At the ML-r2SCAN+rVV10 level, C$_{14}$H$_{18}$N$_{12}$NiO$_8$ (space group P$\bar{1}$) shows an average electron effective mass of 10.7 m₀. According to ML-r2SCAN+rVV10, ordered SrI$_{0.5}$Br$_{1.5}$ (space group R$\bar{3}$m) has an average electron effective mass of 0.49 m₀. At the ML-r2SCAN+rVV10 level, Ca$_5$Si$_2$Te$_2$ (space group R$\bar{3}$) shows an average electron effective mass of 1.34 m₀. At the ML-r²SCAN level, CaB$_4$O$_6$F$_2$ (space group Cc) shows an average electron effective mass of 0.66 m₀. According to ML-r2SCAN+rVV10, RbNa$_5$Ca$_3$LaBi$_3$As$_2$ (space group C2/m) has an average electron effective mass of 0.31 m₀. According to ML-r2SCAN+rVV10, Cs2Rb3TlI3Br3 (space group P1) has an average electron effective mass of 0.99 m₀. At the ML-r2SCAN+rVV10 level, FrCl$_2$ (space group I4/mmm) shows an average electron effective mass of 2.8 m₀. At the ML-r2SCAN+rVV10 level, NaTb$_3$Ag$_2$S$_6$ (space group R$\bar{3}$m) shows an average electron effective mass of 0.77 m₀. At the ML-r2SCAN+rVV10 level, Ca4Si2TeSe6 (space group Cc) shows an average electron effective mass of 0.88 m₀. At the ML-r2SCAN+rVV10 level, RbSr$_2$TlCl$_8$ (space group P2$_1$/c) shows an average electron effective mass of 1.69 m₀. At the ML-r2SCAN+rVV10 level, Ac2OCl3 (space group C2/m) shows an average electron effective mass of 1.44 m₀. According to ML-r²SCAN, AgCdHoF$_6$ (space group P$\bar{3}$1c) has an average electron effective mass of 0.57 m₀. At the ML-r2SCAN+rVV10 level, Ca$_4$SiBr$_4$ (space group C2/m) shows an average electron effective mass of 0.49 m₀. According to ML-r²SCAN, NaLi$_3$B$_3$H$_6$ (space group Pbcn) has an average electron effective mass of 1.07 m₀. At the ML-r2SCAN+rVV10 level, Se$_{10}$H$_{12}$Ag$_2$N$_2$O$_6$S$_8$ (space group P2$_1$/c) shows an average electron effective mass of 1.46 m₀. According to ML-r²SCAN, TiSn$_3$Po$_2$O$_{12}$ (space group Immm) has an average electron effective mass of 1.42 m₀. According to ML-r2SCAN+U, Ba$_2$NiRhO$_6$ (space group I4/m) has an average electron effective mass of 4.6 m₀. At the ML-r²SCAN level, SmBiO$_3$ (space group P$\bar{1}$) shows an average electron effective mass of 0.92 m₀. At the ML-r²SCAN level, La$_7$BiO$_{12}$ (space group P3m1) shows an average electron effective mass of 2.31 m₀. At the ML-r2SCAN+rVV10 level, C10H11IO (space group P21) shows an average electron effective mass of 5.0 m₀. At the ML-r²SCAN level, TaVAs2O10 (space group P42/mbc) shows an average electron effective mass of 2.8 m₀. At the ML-r2SCAN+rVV10 level, MgBe$_4$Te$_5$ (space group I$\bar{4}$m2) shows an average electron effective mass of 0.41 m₀. At the ML-r²SCAN level, CaPtF$_6$ (space group R$\bar{3}$) shows an average electron effective mass of 5.0 m₀. According to ML-r²SCAN, YAgOTe (space group Pm) has an average electron effective mass of 0.66 m₀. According to ML-r²SCAN, CsPaO3 (space group P63/mmc) has an average electron effective mass of 14.0 m₀. According to ML-r2SCAN+U, Na3CdAgF6 (space group Pm) has an average electron effective mass of 0.58 m₀. According to ML-r2SCAN+rVV10, Ba$_3$GeCl$_2$ (space group C2/m) has an average electron effective mass of 0.50 m₀. According to ML-r2SCAN+U, FrSnOF3 (space group Pbam) has an average electron effective mass of 0.47 m₀. At the ML-r²SCAN level, SrBeBr$_4$ (space group P2$_1$/c) shows an average electron effective mass of 0.37 m₀. At the ML-r²SCAN level, Sr5Nb4O15 (space group P21) shows an average electron effective mass of 1.81 m₀. At the ML-r2SCAN+U level, VCr$_2$CdF$_{12}$ (space group Cmce) shows an average electron effective mass of 13.8 m₀. According to ML-r2SCAN+rVV10, IrBiBr$_2$ (space group P3m1) has an average electron effective mass of 0.46 m₀.